# Predictions of a model fitted to DFT (not first-principles results)

[ML-HSE06+SOC] Mg0.125Cd0.125Zn0.75O/AlGaN (50% Al) heterojunction, coherently strained to (10−10)-oriented Al0.5Ga0.5N (remark: this method failed a lab check): conduction band offset of Al0.5Ga0.5N with respect to Mg0.125Cd0.125Zn0.75O = 1.1 eV
[ML-HSE06+SOC] CdTe/CdSTe (62.5% Te) heterojunction, coherently strained to (001)-oriented CdTe (remark: this method failed a lab check): conduction band offset of CdS0.375Te0.625 with respect to CdTe = -0.3 eV
[ML-HSE06+SOC] Al0.0625Ga0.9375As/In0.5Al0.3125Ga0.1875P on Si0.5Ge0.5(001) (remark: this method failed a lab check): conduction band offset of In0.5Al0.3125Ga0.1875P with respect to Al0.0625Ga0.9375As = 0.1 eV
[ML-HSE06+SOC] AlGaAs (93.75% Al)/AlAsSb (12.5% Sb) heterojunction, coherently strained to (110)-oriented GaAs (remark: this method failed a lab check): conduction band offset of AlAs0.875Sb0.125 with respect to Al0.9375Ga0.0625As = -0.1 eV
[ML-HSE06+SOC] In0.375Al0.625As0.625P0.375/In0.9375Ga0.0625As0.25P0.75 on AlAs(110) (remark: this method failed a lab check): conduction band offset of In0.9375Ga0.0625As0.25P0.75 with respect to In0.375Al0.625As0.625P0.375 = -0.4 eV
[ML-HSE06+SOC] ZnSeTe (31.25% Te)/Zn0.875Cd0.125S0.125Te0.875 heterojunction, coherently strained to (001)-oriented ZnTe (remark: this method failed a lab check): conduction band offset of Zn0.875Cd0.125S0.125Te0.875 with respect to ZnSe0.6875Te0.3125 = 0.4 eV
[ML-HSE06+SOC] InP/Zn0.3125Cd0.6875Se0.875Te0.125 heterojunction, coherently strained to (001)-oriented ZnSe (remark: this method failed a lab check): conduction band offset of Zn0.3125Cd0.6875Se0.875Te0.125 with respect to InP = -0.2 eV
[ML-HSE06+SOC] AlAsSb (18.75% Sb)/InP heterojunction, coherently strained to (001)-oriented AlP0.5Sb0.5 (remark: this method failed a lab check): conduction band offset of InP with respect to AlAs0.8125Sb0.1875 = -0.4 eV
[ML-HSE06+SOC] InAsSb (25% Sb)/In0.3125Ga0.6875As0.4375Sb0.5625 heterojunction, coherently strained to (001)-oriented GaSb (remark: this method failed a lab check): conduction band offset of In0.3125Ga0.6875As0.4375Sb0.5625 with respect to InAs0.75Sb0.25 = 0.3 eV
[ML-HSE06+SOC] Al0.875Ga0.125As0.75P0.25/In0.125Ga0.875As0.3125P0.6875 heterojunction, coherently strained to (001)-oriented GaP (remark: this method failed a lab check): conduction band offset of In0.125Ga0.875As0.3125P0.6875 with respect to Al0.875Ga0.125As0.75P0.25 = 0.4 eV
[ML-HSE06+SOC] InAlAs (50% In)/In0.5Al0.5As0.75P0.25 heterojunction, coherently strained to (001)-oriented In0.4375Ga0.5625As (remark: this method failed a lab check): conduction band offset of In0.5Al0.5As0.75P0.25 with respect to In0.5Al0.5As = 0.1 eV
[ML-HSE06+SOC] Al0.0625Ga0.9375As0.875P0.125/In0.1875Al0.5Ga0.3125As0.4375P0.5625 heterojunction, coherently strained to (001)-oriented AlAs0.5625P0.4375 (remark: this method failed a lab check): conduction band offset of In0.1875Al0.5Ga0.3125As0.4375P0.5625 with respect to Al0.0625Ga0.9375As0.875P0.125 = 0.0 eV
[ML-HSE06+SOC] In0.1875Al0.75Ga0.0625As/Si0.6875Ge0.28125Sn0.03125 on MgS0.9375Te0.0625(110) (remark: this method failed a lab check): conduction band offset of Si0.6875Ge0.28125Sn0.03125 with respect to In0.1875Al0.75Ga0.0625As = -0.4 eV
[ML-HSE06+SOC] Hg0.625Zn0.0625Mg0.3125S/In0.125Al0.875As0.0625Sb0.9375 heterojunction, coherently strained to (001)-oriented GaSb (remark: this method failed a lab check): conduction band offset of In0.125Al0.875As0.0625Sb0.9375 with respect to Hg0.625Zn0.0625Mg0.3125S = 1.4 eV
[ML-HSE06+SOC] GeSn (12.5% Sn)/Sn heterojunction, coherently strained to (001)-oriented Si0.03Ge0.97 (remark: this method failed a lab check): conduction band offset of Sn with respect to Ge0.875Sn0.125 = 0.1 eV
[ML-HSE06+SOC] InAlSb (37.5% In)/AlGaSb (18.75% Al) heterojunction, coherently strained to (001)-oriented InP0.5Sb0.5 (remark: this method failed a lab check): conduction band offset of Al0.1875Ga0.8125Sb with respect to In0.375Al0.625Sb = -0.5 eV
[ML-HSE06+SOC] InGaAs (25% In)/AlGaAs (43.75% Al) heterojunction, coherently strained to (001)-oriented AlAs0.9375P0.0625 (remark: this method failed a lab check): conduction band offset of Al0.4375Ga0.5625As with respect to In0.25Ga0.75As = 0.6 eV
[ML-HSE06+SOC] InGaAs (56.25% In)/InAlAs (43.75% In) heterojunction, coherently strained to (001)-oriented GaAs (remark: this method failed a lab check): conduction band offset of In0.4375Al0.5625As with respect to In0.5625Ga0.4375As = 0.6 eV
[ML-HSE06+SOC] InGaP (93.75% In)/ZnMgSe (43.75% Zn) heterojunction, coherently strained to (001)-oriented AlAs0.6875Sb0.3125 (remark: this method failed a lab check): conduction band offset of Zn0.4375Mg0.5625Se with respect to In0.9375Ga0.0625P = 0.5 eV
[ML-HSE06+SOC] In0.6875Al0.1875Ga0.125As/HgMgSe (12.5% Hg) heterojunction, coherently strained to (001)-oriented InAs (remark: this method failed a lab check): conduction band offset of Hg0.125Mg0.875Se with respect to In0.6875Al0.1875Ga0.125As = 0.7 eV
[ML-HSE06+SOC] In0.625Ga0.375As0.875P0.125/InAs0.0625P0.625Sb0.3125 heterojunction, coherently strained to (001)-oriented GaSb (remark: this method failed a lab check): conduction band offset of InAs0.0625P0.625Sb0.3125 with respect to In0.625Ga0.375As0.875P0.125 = 0.3 eV
[ML-HSE06+SOC] SiGe (84.375% Ge)/SiGe (96.875% Ge) heterojunction, coherently strained to (001)-oriented Si0.71875Ge0.28125 (remark: this method failed a lab check): conduction band offset of Si0.03125Ge0.96875 with respect to Si0.15625Ge0.84375 = 0.1 eV
[ML-HSE06+SOC] CdMgS (75% Cd)/In0.5Ga0.5As0.5P0.5 heterojunction, coherently strained to (001)-oriented GaSb (remark: this method failed a lab check): conduction band offset of In0.5Ga0.5As0.5P0.5 with respect to Cd0.75Mg0.25S = -0.2 eV
[ML-HSE06+SOC] In0.5Al0.5As0.625P0.375/In0.0625Ga0.9375Sb on InP(001) (remark: this method failed a lab check): conduction band offset of In0.0625Ga0.9375Sb with respect to In0.5Al0.5As0.625P0.375 = 0.1 eV